Calculated results with some random noise added

β-Ga2O3, complex of a Fe atom occupying a Ga site and N substituting for O; approximate HSE06; complex binding energy for total charge 0 -0.23 eV
4H-SiC, N_C-O_i complex; approximate HSE06; reaction energy gain for N_C(+1) + O_i(0) → N_C–O_i(+1) 0.25 eV
monoclinic ZrO2, nearest-neighbor pair of germanium at a zirconium site and carbon on the oxygen site; approximate HSE06; binding energy of the neutral pair 2.32 eV
diamond cubic Si in Fd-3m, B on Si's site next to Ge on Si's site; approximate HSE06; pair binding energy (B_Si(-1) + Ge_Si(0) → B_Si–Ge_Si(-1)) -0.11 eV
zircon (ZrSiO4), empty Si lattice site in the first coordination shell of the P_Si substitutional defect; approximate HSE06 (remark: the host may rearrange around P_Si–v_Si(+2); P_Si–v_Si can rearrange into a lower defect; a lower state of P_Si–v_Si(+2) may be missing; v_Si(0) can rearrange into a lower defect; the host may rearrange around v_Si(0); v_Si can rearrange into a lower defect); binding energy of the pair in charge state +2 0.5 eV
ferroelectric orthorhombic HfO2, single Sc atom replacing Hf next to substitutional Sr on the Hf site; approximate HSE06; pair binding energy (Sc_Hf(0) + Sr_Hf(0) → Sc_Hf–Sr_Hf(0)) 0.26 eV
h-BN, N on B's site next to O on N's site; approximate HSE06; binding energy (positive if they attract) (N_B(0) + O_N(+1) → N_B–O_N(+1)) 0.8 eV
InGaZnO4 in P2/m, Ga vacancy beside Mg in place of one Zn atom, an ordered alloy; approximate HSE06 (remark: the host may rearrange around Mg_Zn–v_Ga(0); the host may rearrange around v_Ga(0); v_Ga can rearrange into a lower defect); binding energy (positive if they attract) (Fermi level at the valence band's top) -0.22 eV
2H-MoS2 in P63/mmc, Se substituting for S paired with a single Ti atom replacing Mo at nearest-neighbour distance; approximate HSE06; stabilization energy of the pair in Se_S(0) + Ti_Mo(0) → Se_S–Ti_Mo(0) 0 eV
zinc-blende CdTe, Ag on the Cd site paired with Cl at a Te site; approximate HSE06; neutral binding energy 1.99 eV
hexagonal GaN, Mn_Ga-H_i pair; approximate HSE06; association energy for Mn_Ga(+1) + H_i(+1) → Mn_Ga–H_i(+2) -0.08 eV
β-Si3N4, Ge on Si's site next to P on Si's site; approximate HSE06; binding energy for all-neutral constituents 0.7 eV
zinc-blende GaAs, single Se atom replacing As next to substitutional O on the As site; approximate HSE06; binding energy for E_F pinned at the valence band's top -0.32 eV
HfSiO4 in I41/amd, first-neighbour pair formed by one B atom in place of a host Si atom and the Si_Hf substitutional defect; approximate HSE06; E_B (neutral) 1.46 eV
antiferrodistortive SrTiO3, Mg on Ti's site next to Mg on Ti's site; approximate HSE06 (remark: sensitive to the host's soft mode; the perfect host can distort, which the reference lacks); complex binding energy, Mg_Ti(-2) + Mg_Ti(-2) → Mg_Ti–Mg_Ti(-4) -0.21 eV
HfZrO4 in Pc, Mg in place of one Hf atom next to Y on the Hf site, an ordered alloy; approximate HSE06 (remark: Mg_Hf–Y_Hf can rearrange into a lower defect; the host may rearrange around Mg_Hf(+1); a lower state of Mg_Hf(+1) may be missing); complex binding energy, Mg_Hf(+1) + Y_Hf(-1) → Mg_Hf–Y_Hf(0) 1.03 eV
bixbyite In2O3, C on O's site next to N on O's site; approximate HSE06 (remark: C_O–N_O(+5) may not be converged; the host may rearrange around C_O(+4)); complex binding energy for total charge +5 3.43 eV
wurtzite AlN, Li on Al's site next to a vacancy of N; approximate HSE06; binding energy associated with Li_Al(0) + v_N(+1) → Li_Al–v_N(+1) 3.41 eV
cubic Y2O3 in Ia-3, Zr at an Y site next to a V_O vacancy; approximate HSE06; energy lowering upon pairing, Zr_Y(+1) + v_O(+2) → Zr_Y–v_O(+3) -0.27 eV
2H-WS2, complex of C on the S site and a vacant W site; approximate HSE06; energy gain upon C_S(-1) + v_W(-1) → C_S–v_W(-2) 0.95 eV
zinc-blende SiGe in F-43m, Sn on the Ge sublattice directly beside P at a site normally held by Ge, an ordered alloy; approximate HSE06 (remark: P_Ge–Sn_Ge(+1) can rearrange into a lower defect; Sn_Ge(0) can rearrange into a lower defect); binding energy (positive if they attract) (Fermi level at mid-gap) -0.04 eV
alpha-quartz SiO2, F atom occupying an O site next to the Si vacancy; approximate HSE06 (remark: F_O–v_Si(-3) may not be converged; the host may rearrange around v_Si(-2)); binding energy of the complex formed via F_O(-1) + v_Si(-2) → F_O–v_Si(-3) 6.38 eV
In0.5Ga0.5As, with In and Ga in alternate (001) planes (the real alloy is mostly random), missing As atom next to a missing In atom; approximate HSE06 (remark: v_In can rearrange into a lower defect); reaction energy gain for v_As(+1) + v_In(-1) → v_As–v_In(0) 1.94 eV
C in Fd-3m, As in place of one C atom next to P substituting for C; approximate HSE06 (remark: As_C–P_C(0) has rearranged away from the named sites; the host may rearrange around As_C–P_C(0)); energy gain upon As_C(0) + P_C(0) → As_C–P_C(0) 1.27 eV
MgO in Fm-3m, boron substituting for magnesium next to substitutional sodium on the magnesium sublattice; approximate HSE06; reaction energy gain for B_Mg(-1) + Na_Mg(-1) → B_Mg–Na_Mg(-2) -0.03 eV
zinc-blende GaP, vacancy on the phosphorus site beside a Zn_Ga substitution; approximate HSE06 (remark: v_P can rearrange into a lower defect); binding energy (positive if they attract) (Zn_Ga(-1) + v_P(+3) → Zn_Ga–v_P(+2)) 1.12 eV
alpha-quartz GeO2, F substituting for O paired with a H interstitial; approximate HSE06; binding energy for F_O(-1) + H_i(+1) → F_O–H_i(0) 1.39 eV
rutile SnO2 in P42/mnm, Sb_Sn-Ta_Sn complex; approximate HSE06; charge-neutral pair binding energy 0.09 eV
α-Al2O3, Mg_Al-V_Al complex; approximate HSE06 (remark: Mg_Al–v_Al can rearrange into a lower defect; v_Al can rearrange into a lower defect); binding energy (positive if they attract) (Mg_Al(-1) + v_Al(-1) → Mg_Al–v_Al(-2)) 0.21 eV
wurtzite ZnO in P63mc, Al_Zn-Mg_Zn complex; approximate HSE06; association energy for Al_Zn(+1) + Mg_Zn(0) → Al_Zn–Mg_Zn(+1) -0.17 eV